Provenance: each value below was estimated by a machine-learned model emulating the named method, and none was calculated or measured. Some random noise has been added.

Our ML-r2SCAN+rVV10 estimate of the relaxed work of separation (impurity left on the energetically preferred surface) for the Tl(0001)-on-B-terminated CuAl2-type W2B(001) interface carrying O at a dose of 6.5e14 cm^-2 (remark: this method has passed no lab check, and failed one on pairs that react) is about 0.9 J m⁻².
Result for As on In's site next to Sn on In's site in bixbyite In2O3 (Ia-3), ML-hybrid DFT (HSE06) level, Eb (energy cost of separating the pair) for neutral defects: 0.27 eV.
With exchange and correlation described by ML-hybrid DFT (HSE06), the binding energy (positive if they attract) (between neutral defects) for the silver–boron complex (Ag_i–B_i) in 2H-tungsten diselenide is about 0.3 eV.
The predicted pairing energy (neutral defects, positive means attraction) for a hydrogen–copper defect pair (H_{i}–Cu_{Ge}) in zinc-blende Si0.5Ge0.5 (atomically ordered alloy), using ML-hybrid DFT (HSE06), is about 1.73 eV.
Estimated work of separation after relaxation for rutile-type IrO2(100) coated with AgMg(110), with Cr impurities at 3.5e14 cm⁻² at the boundary (remark: not checked against measurements) (ML-DFT (r2SCAN)): about 3.2 J m⁻².
For TiN(001)/β-YF3-type YF3(010) with 12.7 atoms/nm² of Mg between film and substrate (remark: this method failed a lab check: a work of adhesion's change between two substrates), the relaxed interfacial work of separation at the ML-r2SCAN+rVV10 level of theory is about 0.53 J m⁻².
According to ML-r2SCAN+rVV10, the interfacial work of separation (both surfaces relaxed, impurity retained by the one that binds it more strongly) for a layer of La(111) on a substrate of Al-terminated 312 MAX-type Ti3AlC2(0001) with S at 0.78 monolayer coverage sandwiched between them (remark: this method has passed no lab check, and failed one on pairs that react) equals 1.4 J m⁻².
Within the ML-hybrid DFT (HSE06) approximation, the binding energy (positive if they attract) (between neutral defects) for ruthenium incorporated on the zinc sublattice paired with sulfur incorporated on the tellurium sublattice in cubic ZnTe (F-43m, #216) takes the value about 0.7 eV.
According to ML-DFT (r2SCAN), the segregation energy per atom (most stable interface position minus a position inside the semiconductor) for Sb at a site normally held by Si sitting between the Eu film and the Si(100) surface (remark: an idealized interface) equals -4.1 eV.
Entry for one Ta atom in an interstitial position at the plane of contact between EuSi2 and Si(100) (remark: an idealized interface): ML-DFT (r2SCAN) minimum segregation energy (interface minus semiconductor interior, at the most favourable site) = about -2.7 eV.
For a system consisting of silver on the silicon site adjacent to the tungsten interstitial in zinc blende GeSi (#216, ordered alloy), the ML-hybrid DFT (HSE06) binding energy (positive if they attract) (between neutral defects) is 1.6 eV.
What does ML-hybrid DFT (HSE06) give for the E_bind (positive = bound) for neutral pair from neutral constituents of Pd on Ga's site next to interstitial vanadium in β-Ga2O3 (C2/m)? 3.5 eV.
